Predictions of a model fitted to DFT for real and hypothetical materials.

According to ML-r²SCAN, trigonal strontium tin tungsten oxide (SrSnWO6) (space group P-31c) has an average lattice thermal conductivity κ_L at room temperature without isotope scattering (Boltzmann transport equation, r2SCAN) of 4 W/m·K. According to ML-r2SCAN+rVV10, the Sb–Ga antisite pair in orthorhombic strontium gallium antimonide (SrGa3Sb4) (space group Pnma) (charge: 0) has a formation energy of a close antisite pair of 1.1 eV. At the ML-r2SCAN+rVV10 level, 1L-WSSe (S side down)/Y(10-10) shows a rigid work of separation of 2.6 J m⁻². According to ML-r²SCAN, monoclinic InTaCaBa2TeO10 (space group P21/c) has a m_h* of 4 mₑ. According to ML-r2SCAN+rVV10 with HSE06 band edges, ZnO(11-20) [P63mc] on K2PdCl4(201) [P4/mmm] has a VBO (ZnO − K2PdCl4) of 0.8 eV. According to ML-r2SCAN+U and HSE06, orthorhombic MgSrSiO4 (space group Pnma) has an optical dielectric constant of 2.7. At the ML-r2SCAN+rVV10 level, the (110) surface of tetragonal Hg2MgBS4 (space group I-4) shows a specific surface energy of 0.4 J m⁻². At the ML model of a dielectric-dependent hybrid with spin–orbit coupling level, KNb0.5Sb0.5O3/AgNbO3 on K0.5Ag0.5NbO3(001) (remark: this method failed a lab check) shows a VBO (KNb0.5Sb0.5O3 − AgNbO3) of -1.1 eV.